Mn2P5TaO12 (No. 164) was studied in ML-r2SCAN meta-GGA, where its maximum atomic magnetic moment μ_max equals 4.2 Bohr magnetons.